formula & theory & remark & work of separation [J/m²] \\
\hline
film of NdHg (100) on ErAuSn (110), coincidence cell 3 & ML-r2SCAN+rVV10 & this method failed a lab check & 2.28 \\
film of ScAl$_{3}$ (111) on Bi$_{2}$Te$_{2}$S (0001) & ML-r2SCAN+rVV10 & this method failed a lab check & 0.54 \\
Fd-3m LaRh2(111) on P6/mmm MgB2(0001) & ML-r2SCAN+rVV10 & this method failed a lab check & 4.63 \\
film of HfO$_{2}$ (010) (Pbca) on CrB (111) & ML-r2SCAN+rVV10 & this method failed a lab check & 2.33 \\
cubic CdS(100)/orthorhombic LaCrO₃(100) & ML-r2SCAN+rVV10 & this method failed a lab check & 1.03 \\
film of Na$_{2}$O (111) on Zr$_{2}$Si (101) & ML-r2SCAN+rVV10 & this method failed a lab check & 1.43 \\
film of NiSb$_{2}$ (010) on InGaSb$_{2}$ (100) [zincblende (110)] & ML-r2SCAN+rVV10 & this method failed a lab check & 0.92 \\
film of CuGaO$_{2}$ (01$\bar{1}$2) on PbS (100) & ML-r2SCAN+rVV10 & this method failed a lab check & 0.71 \\
film of Pd$_{3}$Sn (110) on SnO$_{2}$ (100) & ML-r2SCAN+rVV10 & this method failed a lab check & 1.42 \\
film of Na$_{2}$S (111) on Hf$_{5}$Te$_{4}$ (110) & ML-r2SCAN+rVV10 & this method failed a lab check & 0.51 \\
film of CuCrO$_{2}$ (1$\bar{1}$02) on cubic SnS (100) & ML-r2SCAN+rVV10 & this method failed a lab check & 0.80 \\
film of cubic GeTe (100) on BaCu$_{2}$O$_{2}$ (100) & ML-r2SCAN+rVV10 & this method failed a lab check & 0.91 \\